Machine-learning estimates, not calculations

Crystal  Functional  Remark  Work per unit area to separate the interface into two free surfaces [J/m2]
cubic GeTe(100)/Sr<sub>2</sub>Ge(001)  ML-r2SCAN+rVV10  -  1.16
TiSi(210)/PdCoO<sub>2</sub>(01-15)  ML-r2SCAN+rVV10  -  3.16
Bi<sub>2</sub>Ir<sub>2</sub>O<sub>7</sub>(100)/rhombohedral Ga<sub>2</sub>O<sub>3</sub>(01-12)  ML-r2SCAN+rVV10  this method failed a lab check: work of separation  1.3
Pm-3n V3Ge(110) on F-43m InSb(110)  ML-r2SCAN+rVV10  this method failed a lab check: work of separation  2.93
VP(10-10)/Nb<sub>5</sub>Se<sub>4</sub>(110)  ML-r2SCAN+rVV10  -  1.12
Ru<sub>2</sub>Si(100)/MoC(11-20)  ML-r2SCAN+rVV10  -  4.93
ScTe(10-13)/Ru(10-10)  ML-r2SCAN+rVV10  -  3.65
Sc<sub>2</sub>O<sub>2</sub>S(0001)/PbF<sub>2</sub>(111)  ML-r2SCAN+rVV10  -  0.7
Co<sub>2</sub>FeAl(111)/WN(10-10)  ML-r2SCAN+rVV10  -  3.21
Cu<sub>2</sub>ZnSnSe<sub>4</sub>(100)/SiSe<sub>2</sub>(110)  ML-r2SCAN+rVV10  -  0.23
β-Co(100)/PaAs<sub>2</sub>(001)  ML-r2SCAN+rVV10  -  3
Cr(111)/Sm(0001)  ML-r2SCAN+rVV10  -  2.62